ML estimates for materials that may not exist

ML-DFT-r2SCAN predicts that a neutral vacant nitrogen site (VN) in O$_4$TaN$_5$ (I4/m, No. 87) has a total magnetic moment change ΔM upon vacancy formation of 0.951 μB.
ML-r2SCAN+rVV10 gives a neutral vacant aluminum site (VAl) in TlAlO$_2$ (P2$_1$/c, No. 14) a total magnetic moment change ΔM upon vacancy formation of 1.070 μB.
ML-DFT-r2SCAN gives a neutral vacant lead site (VPb) in TiPd$_2$Pb (Fm$\bar{3}$m, No. 225) a total magnetic moment change ΔM upon vacancy formation of -0.003 μB.
ML-DFT-r2SCAN gives a neutral vacant nitrogen site (VN) in Sc$_3$Hf$_5$N$_8$ (R$\bar{3}$m, No. 166) a total magnetic moment change ΔM upon vacancy formation of -0.001 μB.
ML-r2SCAN+rVV10 predicts that a neutral vacant germanium site (VGe) in BiGeTe$_3$ (P$\bar{3}$1m, No. 162) has a total magnetic moment change ΔM upon vacancy formation of 0.000 μB.
ML-DFT-r2SCAN gives a neutral vacant calcium site (VCa) in CaNi$_5$ (P6/mmm, No. 191) a total magnetic moment change ΔM upon vacancy formation of 1.735 μB.
ML-r2SCAN+U gives a neutral vacant oxygen site (VO) in cubic SrMnO$_3$ a total magnetic moment change ΔM upon vacancy formation of 0.013 μB.
ML-r2SCAN+U gives a neutral vacant oxygen site (VO) in Ni$_5$ZrO$_4$(AlO$_3$)$_2$ (Pnma, No. 62) a total magnetic moment change ΔM upon vacancy formation of -0.006 μB.